These calculated values have been blurred a little, so none is exact

approximate HSE06 predicts that La on Zr's site next to Sc on Zr's site in monoclinic ZrO2 (remark: the host may rearrange around La_Zr–Sc_Zr(0)) has a E(0/-2) − E_VBM of 1.87 eV.